Output of a DFT surrogate for known or invented materials:

crystal  space group  system  functional  result
ZnGa2SiO6  C2  (42-3) surface  ML-r2SCAN  ionization potential 7.35 eV
Mn2Sb2Sr  P-1, no. 2  -  ML-GW (G0W0 from r²SCAN)  predicted energy band gap 0.89 eV